Estimates from a network trained on simulations for materials that may not exist (not calculations).

Formula, Space group, Theory, ε∞
orthorhombic Zr5Te6Se4S5, "Pmmn, #59", ML-DFT-HSE06, 12.0
trigonal WInCoO6, "P312, #149", ML-r²SCAN+U, 5.83